cubic SrF2 (110)/rhombohedral GeSb2Te4 (0001) / ML-r²SCAN+rVV10 with HSE06 band edges / valence offset (film less substrate) -4.18 eV
monoclinic B3Sb2AsTe6 [C2/m, No. 12] / ML-r²SCAN+rVV10 / hole mass 0.310 m_e
SrAsF7 [P21/m], O on F's site / ML-HSE06 (remark: further charges may be stable) / transition level above valence band (+1/0) 1.18 eV
TmCoC2 [Amm2] / ML-r²SCAN, quasi-harmonic to first order / mean linear thermal expansion at 300 K by r2SCAN 7.2 10⁻⁶/K
56SiO2–19.3Ta2O5–14Al2O3–10.7MgO glass (mol%) / an ML model of a learned potential / density 3.95 g/cm³
rhombohedral MgZn2Cu4Sr [R-3m, No. 166] / ML-r2SCAN / plasma frequency 6.21 eV
monoclinic ZnHf4SrSi6(10-2) slab [P21/m, No. 11] / ML-r2SCAN / surface energy 1.24 J/m²
trigonal AlCu5Ba [P-3, No. 147] / ML-r2SCAN / plasma frequency 4.17 eV